Values estimated by a neural network for known or invented materials.

ML-DFT (r2SCAN) predicts that a (10-11)-oriented hexagonal lithium calcium orthophosphate surface (P6$_1$) has a surface energy of 0.9 J/m2.

ML-DFT (r2SCAN) gives the (30-31) surface of SrCo3Ni2 (P6/mmm) a surface energy of 1.4 J/m2.